{"formula": "amorphous Hf58La18Zr16Si8 oxide", "xc": "ML-r2SCAN with HSE06's shift", "remark": "a learned potential made the glass; this method failed a lab check", "predicted Tauc band gap [eV]": 5.46}
{"formula": "AsSbTe glass (atomic ratio As:Sb:Te = 10:35:55)", "xc": "ML-r2SCAN with HSE06's shift", "remark": "a learned potential made the glass; this method failed a lab check", "predicted Tauc band gap [eV]": 0.64}
{"formula": "SiSbSeS glass (atomic ratio Si:Sb:Se:S = 45:9:43:3)", "xc": "ML-r2SCAN with HSE06's shift", "remark": "a learned potential made the glass; this method failed a lab check", "predicted Tauc band gap [eV]": 1.64}
{"formula": "amorphous Hf60N24Zr16 oxide", "xc": "ML-r2SCAN with HSE06's shift", "remark": "a learned potential made the glass; this method failed a lab check", "predicted Tauc band gap [eV]": 4.21}